Surrogate-model predictions

cubic YMg (111)/pyrite-type PdSb2 (100); ML-r2SCAN+rVV10; W_sep 2.76 J/m²
Pm-3m TbHg(110) on Fd-3m ZnAl2S4(110); ML-r2SCAN+rVV10 (remark: this method failed a lab check: work of separation); W_sep 1.68 J/m²
α-CaF2 (110)/cubic Cs2TeCl6 (110); ML-r2SCAN+rVV10; W_sep 0.2 J/m²
cubic InAs (111)A/rhombohedral GeSb2Te4 (0001); ML-r2SCAN+rVV10; W_sep 0.37 J/m²
monoclinic Nb2O5 (100)/tetragonal AgInSe2 (101); ML-r2SCAN+rVV10; W_sep 0.41 J/m²
hexagonal Zr3Al3C5 (0001)/cubic TiRu (111); ML-r2SCAN+rVV10; W_sep 3.47 J/m²
orthorhombic Hf3AlN (010)/orthorhombic LaGaO3 (100); ML-r2SCAN+rVV10 (remark: this method failed a lab check: work of separation); W_sep 3.02 J/m²
Im-3m Nb(110) on Pm-3m PrHg(100); ML-r2SCAN+rVV10; W_sep 2.68 J/m²
CrB-type TaB (010)/rhombohedral RbHoO2 (10-14); ML-r2SCAN+rVV10 (remark: this method failed a lab check: work of separation); W_sep 1.89 J/m²
tetragonal TaRu (110)/tetragonal TiAl (110); ML-r2SCAN+rVV10; W_sep 3.99 J/m²
monoclinic CoGe (001)/cubic Pd3Sn (110); ML-r2SCAN+rVV10; W_sep 3.45 J/m²
I41md NbP(001) on P213 CoSi(100); ML-r2SCAN+rVV10; W_sep 4.22 J/m²
cubic PtSn2 (111)/TiO2 (101) [P4_2/mnm]; ML-r2SCAN+rVV10 (remark: this method failed a lab check: work of separation); W_sep 0.66 J/m²
F-43m LiZnN(110) on I-43d Th3Sb4(110); ML-r2SCAN+rVV10; W_sep 1.6 J/m²
monoclinic Ir4Si5 (001)/cubic PbS (100); ML-r2SCAN+rVV10 (remark: this method failed a lab check: work of separation); W_sep 1.45 J/m²
hexagonal Mg (0001)/orthorhombic PdSi (011); ML-r2SCAN+rVV10; W_sep 1.9 J/m²
cubic MgSe2 (100)/post-perovskite CaPtO3 (011); ML-r2SCAN+rVV10; W_sep 1.32 J/m²
tetragonal Mo3B2 (201)/cubic FeSi (110); ML-r2SCAN+rVV10 (remark: this method failed a lab check: work of separation); W_sep 4.36 J/m²
TiAl3-type NbGa3 (001)/L12 ScRh3 (100); ML-r2SCAN+rVV10; W_sep 5.5 J/m²
delafossite PtCoO2 (11-20)/bct In (101); ML-r2SCAN+rVV10; W_sep 2.14 J/m²
hexagonal WC (11-20)/cubic Laves phase MgCu2 (110); ML-r2SCAN+rVV10; W_sep 3.6 J/m²
cubic Sc3InN (111)/trigonal Li2CeP2 (0001); ML-r2SCAN+rVV10 (remark: this method failed a lab check: work of separation); W_sep 1.38 J/m²
B2 ThTe (110)/cubic Mg2Si (110); ML-r2SCAN+rVV10 (remark: this method failed a lab check: work of separation); W_sep 1.13 J/m²
face-centered cubic Pt (100)/tetragonal TiAlN2 (001) [rock salt (100)]; ML-r2SCAN+rVV10; W_sep 3.93 J/m²